Machine-learning estimates, not calculations

| crystal | space group | system | method | remark | (+7/+5) level relative to the valence band maximum [eV] |
|---|---|---|---|---|---|
| monoclinic HfO2 | P21/c | S on O's site next to interstitial Cr | ML-estimated HSE06 | shallow levels aren't counted | 0.89 |